Estimates for ideal, clean interfaces

| Crystal | Theory | Remark | Result |
|---|---|---|---|
| Ni(100) (Fm-3m) grown on Ru(10-10) (P6$_{3}$/mmc) | ML-predicted r2SCAN+rVV10 | - | interface separation energy 4.6 J/m² |
| P63/mmc Ti2GaC(0001) on P63/mmc Ho(10-11) | ML-predicted r2SCAN+rVV10 | - | interface separation energy 3.2 J/m² |
| rock salt-structured BaO(001)–Zr(0001) interface | ML-predicted r2SCAN+rVV10 | this method failed a lab check: a work of adhesion's change between two substrates | work of interfacial separation per unit area 1.6 J/m² |
| YSi(010) (Cmcm) grown on Sn$_{2}$S$_{3}$(001) (Pnma) | ML-predicted r2SCAN+rVV10 | this method failed a lab check: work of separation | interface separation energy 1.6 J/m² |
| Bi(01-12) (R-3m) grown on Ir$_{3}$Ge$_{7}$(110) (Im-3m) | ML-predicted r2SCAN+rVV10 | - | interface separation energy 1.2 J/m² |
| Co(110) (Fm-3m) grown on Li$_{2}$CN$_{2}$(101) (I4/mmm) | ML-predicted r2SCAN+rVV10 | this method failed a lab check: work of separation | interface separation energy 0.8 J/m² |
| HfB$_{12}$(111) (Fm-3m) grown on RuTe$_{2}$(111) (Pa-3) | ML-predicted r2SCAN+rVV10 | this method failed a lab check: work of separation | interface separation energy 2.6 J/m² |
| Zr(0001) (P6$_{3}$/mmc) grown on MoSe$_{2}$(0001) (P6$_{3}$/mmc) | ML-predicted r2SCAN+rVV10 | this method failed a lab check: work of separation | interface separation energy 2.3 J/m² |
| Mg(0001) (P6$_{3}$/mmc) grown on HfIr$_{3}$(110) (Pm-3m) | ML-predicted r2SCAN+rVV10 | - | interface separation energy 3.8 J/m² |
| Nb$_{3}$B$_{4}$(001) (Immm) grown on HoTl(110) (Pm-3m) | ML-predicted r2SCAN+rVV10 | - | interface separation energy 3.4 J/m² |
| Fm-3m Pd(111) on I41/amd YSi2(001) | ML-predicted r2SCAN+rVV10 | - | interface separation energy 4 J/m² |
| P6322 Ni3N(10-11) on Cmcm NiB(010) | ML-predicted r2SCAN+rVV10 | - | interface separation energy 4.1 J/m² |
| PdCu$_{3}$(111) (Pm-3m) grown on ZrW$_{2}$(111) (Fd-3m) | ML-predicted r2SCAN+rVV10 | - | interface separation energy 4.5 J/m² |
| Te$_{2}$O$_{5}$(10-1) (P2$_{1}$) grown on PtF$_{4}$(100) (Fdd2) | ML-predicted r2SCAN+rVV10 | - | interface separation energy 1.4 J/m² |
| fluorite-structured CaF$_{2}$(110)–Sc(0001) interface | ML-predicted r2SCAN+rVV10 | this method failed a lab check: a work of adhesion's change between two substrates | work of interfacial separation per unit area 1 J/m² |
| Fm-3m Th(100) on Fd-3m LiZn(100) | ML-predicted r2SCAN+rVV10 | - | interface separation energy 1.8 J/m² |